Machine-learning estimates, not calculations

With estimated r2SCAN+rVV10, we obtain for Ir(100)/Ba3GeO(010) (remark: this method failed a lab check: work of separation) a separation work of 1.93 J/m2.
Calculations on KMgH3(110)/rhombohedral MoS2(0001) with estimated r2SCAN+rVV10 yield a separation work of 0.26 J/m2.
With estimated r2SCAN+rVV10, we obtain for Fm-3m Al(100) on I-42d AgGaS2(103) (remark: this method failed a lab check: work of separation) a separation work of 1.3 J/m2.
Calculations on Cu2SnTe3(010)/CuInO2(01-12) with estimated r2SCAN+rVV10 (remark: this method failed a lab check: work of separation) yield a separation work of 0.79 J/m2.
Calculations on HfB2(10-11)/Mo(111) with estimated r2SCAN+rVV10 yield a separation work of 3.98 J/m2.
Calculations on Fd-3m LuRh2(111) on I41/amd Sn(101) with estimated r2SCAN+rVV10 yield a separation work of 2.98 J/m2.
Calculations on Pd2Si(11-21)/Ni2Si(001) with estimated r2SCAN+rVV10 yield a separation work of 3.17 J/m2.
With estimated r2SCAN+rVV10, we obtain for LaSn3(100)/ScNi2(110) a separation work of 2.94 J/m2.
Calculations on Sn(110)/Na3P(0001) with estimated r2SCAN+rVV10 (remark: this method failed a lab check: work of separation) yield a separation work of 1.03 J/m2.
With estimated r2SCAN+rVV10, we obtain for V(111)/Dy(10-10) a separation work of 3.22 J/m2.
Calculations on ZrIr3(111)/SrPd5(0001) with estimated r2SCAN+rVV10 yield a separation work of 4.3 J/m2.
Calculations on the Sr(111)–NiSi2(111) (fluorite type) interface with estimated r2SCAN+rVV10 (remark: this method has passed no lab check, and failed one on pairs that react) yield an ideal work of separation (W_sep) of 2.03 J/m2.
Calculations on ScRh3(100)/Ta(110) with estimated r2SCAN+rVV10 yield a separation work of 6.34 J/m2.
Calculations on Ni3Si(110)/NiSi(001) with estimated r2SCAN+rVV10 yield a separation work of 5.43 J/m2.
With estimated r2SCAN+rVV10, we obtain for HgCdTe2(112) [zincblende (110)]/ε-GaSe(0001) a separation work of 0.19 J/m2.
Calculations on R-3m PtCoO2(0001) on P63/mmc Tm(0001) with estimated r2SCAN+rVV10 yield a separation work of 6.7 J/m2.
With estimated r2SCAN+rVV10, we obtain for R-3m PtTe(0001) on R-3c Al2O3(0001) (remark: this method failed a lab check: work of separation) a separation work of 0.52 J/m2.
With estimated r2SCAN+rVV10, we obtain for LaMg(111)/Ta2AlC(0001) a separation work of 2.86 J/m2.
With estimated r2SCAN+rVV10, we obtain for As(0001)/SrTiO3(100) (remark: this method failed a lab check: work of separation) a separation work of 0.47 J/m2.
Calculations on R-3m Ba2PCl(0001) on Pnma AlO2H(100) with estimated r2SCAN+rVV10 yield a separation work of 0.28 J/m2.
Calculations on Tb(10-10)/SrPd2(100) with estimated r2SCAN+rVV10 yield a separation work of 2.9 J/m2.
Calculations on P4/nmm LaSF(001) on Pmc21 InGaN2(100) [wurtzite (11-20)] with estimated r2SCAN+rVV10 yield a separation work of 1.91 J/m2.
With estimated r2SCAN+rVV10, we obtain for HoRh(110)/KLaO2(10-14) (remark: this method failed a lab check: work of separation) a separation work of 0.94 J/m2.
With estimated r2SCAN+rVV10, we obtain for YbHg(111)/WC(10-10) a separation work of 2.27 J/m2.